* La3Lu3Sc26O48 [C2]: ML-r2SCAN meta-GGA electronic permittivity 4.24
* Bi1 Cr1 O8 P2 [No. 164]: ML-HSE06 hybrid DFT electronic permittivity 3.57
* CuSiF6 [R-3]: ML-r2SCAN meta-GGA electronic permittivity by r2SCAN 2.32
* K3Ti8O17 [Cm]: ML-r2SCAN+U and HSE06 electronic permittivity 4.87
* As4 Ga2 Sr3 [No. 15]: ML-r2SCAN and r2SCAN+rVV10 electronic permittivity 9.3
* Ba2 Ga9 Lu3 O22 Sr2 [No. 74]: ML-r2SCAN meta-GGA electronic permittivity by r2SCAN 3.64
* Mo3Sb2O12 [Pbcn]: ML-r2SCANh electronic permittivity 3.59
* Ca2 Mg2 Mo1 O6 [No. 15]: ML-r2SCAN+U and HSE06 electronic permittivity 3.85
* MgSeO3·3H2O [No. 198]: ML-HSE06 hybrid DFT electronic permittivity 2.41
* MgAl2TeS3 [P1]: ML-HSE06 hybrid DFT electronic permittivity 4.77
* cobalt(II) aluminate spinel: ML-HSE06, on the structure from r2SCAN+U electronic permittivity 3.28
* Bi1 Cs3 S3 [No. 198]: ML-r2SCAN meta-GGA electronic permittivity by r2SCAN 3.70